Surrogate-model predictions

According to surrogate HSE06, palladium on the silicon site paired with a lithium interstitial in diamond cubic Si has a binding energy of the pair in charge state 0 of 0.68 eV. At the estimated HSE06 level, the nearest-neighbour configuration of Y occupying one Ga site and an interstitial F atom in wurtzite GaN shows a complex binding energy with E_F at the valence band's top of 0.55 eV. At the estimated HSE06 level, the C_Si-Cr_i complex in α-quartz SiO2 in P3221 (remark: shallow levels aren't counted) shows a E_C − ε(+1/0) of 3.36 eV. At the ML-predicted HSE06 level, the Be_i-H_i pair in rhombohedral LaAlO3 shows a binding energy associated with Be_i(+2) + H_i(-1) → Be_i–H_i(+1) of 1.28 eV. According to ML-estimated r2SCAN, Ru migration by the interstitial mechanism in ZnTe in F-43m (zinc-blende, charge +1) has a diffusion barrier of 0.5 eV. At the surrogate HSE06 level, the Hf vacancy adjacent to the Be_Hf substitutional defect in m-HfO2 shows a binding energy evaluated at mid-gap of -0.92 eV. According to surrogate HSE06, a nearest-neighbor pair of substitutional Sr on the Al sublattice and a N_O substitution in alpha-Al2O3 in R-3c has an energy released by the reaction N_O(+3) + Sr_Al(+1) → N_O–Sr_Al(+4) of 2.55 eV. According to ML-predicted HSE06, substitutional K on the La site with the Co_i defect as its nearest neighbour in hexagonal La2O3 has an energy lowering upon pairing, K_La(-2) + Co_i(0) → K_La–Co_i(-2) of 0.34 eV. At the estimated HSE06 level, the Sn_Ge-V_O pair in rutile GeO2 in P42/mnm (remark: shallow levels aren't counted) shows a +2/0 transition level relative to the CBM (downward) of 1.57 eV. At the estimated r2SCAN level, the +3 state of Cl(N) diffusing via V(N) in wurtzite AlN shows a long-range migration barrier of 4.52 eV. According to ML-estimated HSE06, O on the S site beside substitutional As on the S sublattice in molybdenite (MoS2) in P63/mmc has a binding energy (positive if they attract) (As_S(0) + O_S(0) → As_S–O_S(0)) of 0.06 eV. At the ML-predicted HSE06 level, the nearest-neighbour configuration of an interstitial Ni atom and one As atom in place of a host Cd atom in zinc-blende CdTe (remark: shallow levels aren't counted) shows a ε(0/-1) measured down from the conduction band edge of 0.42 eV. At the ML-predicted HSE06 level, a complex of Al on the Ce site and a Sc_Ce substitution in fluorite CeO2 (remark: shallow levels aren't counted) shows a location of ε(+1/0) above the valence band edge of 0.94 eV. At the surrogate HSE06 level, S at a C site next to a Ni atom at an interstitial site in 3C-SiC (remark: shallow levels aren't counted) shows a transition level for +2/+1 relative to the VBM of 2.09 eV. At the ML-HSE06 level, the Sn_C-K_i pair in diamond (C) (remark: shallow levels aren't counted) shows a transition level above valence band (+1/-1) of 5.12 eV. At the ML-estimated HSE06 level, a phosphorus atom occupying an oxygen site beside substitutional hafnium on the zinc sublattice in wurtzite ZnO in P63mc (remark: shallow levels aren't counted) shows a E_C − ε(+3/+2) of 2.38 eV. According to ML-predicted HSE06, a complex of a single Ag atom replacing Ga and Be at a site normally held by Ga at nearest-neighbour separation in zinc-blende GaAs (remark: shallow levels aren't counted) has a transition level above valence band (-1/-2) of 0.43 eV. At the estimated r2SCAN level, Te migration by the interstitial mechanism in TiO2 in I41/amd (anatase, charge +4) shows a migration barrier of 1.85 eV. According to ML-predicted HSE06, a P_N substitution paired with Si in place of one N atom in β-Si3N4 has a binding energy of the neutral pair of 0.81 eV. At the ML-predicted HSE06 level, a Cu_Ga substitution paired with a N interstitial in β-Ga2O3 shows a binding energy associated with Cu_Ga(-2) + N_i(-1) → Cu_Ga–N_i(-3) of -0.46 eV. According to ML-predicted HSE06, the H interstitial directly beside a single N atom replacing O in rutile SnO2 in P42/mnm has a Fermi-level-dependent binding energy at mid-gap of 0.5 eV. At the ML-HSE06 level, the first-neighbour pair formed by a single O interstitial and Zr on the B sublattice in bulk hexagonal BN shows a neutral binding energy of 3.01 eV. At the ML-predicted HSE06 level, Cl_O bound to a nearest-neighbour O vacancy, q = +1 in In2O3 (bixbyite) shows a migration barrier of 2.78 eV. At the estimated r2SCAN level, Pd interstitial in charge state +3 in ZrO2 (monoclinic) shows an energy barrier for diffusion (excluding formation) of 3.3 eV.